Surrogate-model predictions

## Fm-3m Rb2PbCl6(110) on Fm-3m LiI(110)
surrogate r²SCAN+rVV10 results
work of separation: 0.24 J/m²

## orthorhombic PdGe (011) on trigonal SrMg2Sb2 (10-11)
surrogate r²SCAN+rVV10 results
remark: this method failed a lab check: work of separation
work of separation: 1.01 J/m²

## hexagonal TaSi2 (0001) on trigonal SrMg2N2 (0001)
surrogate r²SCAN+rVV10 results
remark: this method failed a lab check: work of separation
work of separation: 1.74 J/m²

## CaFe2O4-type SrY2O4 (100) on rhombohedral NaHoS2 (0001)
surrogate r²SCAN+rVV10 results
work of separation: 0.92 J/m²

## hexagonal LaGa2 (0001) on cubic YPt3 (111)
surrogate r²SCAN+rVV10 results
work of separation: 2.85 J/m²

## Fm-3m Cu(111) on I4/mmm Ba2ZrO4(001)
surrogate r²SCAN+rVV10 results
remark: this method failed a lab check: work of separation
work of separation: 0.87 J/m²

## cubic TmMg (100) on antifluorite Ir2P (100)
surrogate r²SCAN+rVV10 results
work of separation: 5.24 J/m²

## orthorhombic ScGe (010) on orthorhombic ZrPtGe (101)
surrogate r²SCAN+rVV10 results
work of separation: 2.47 J/m²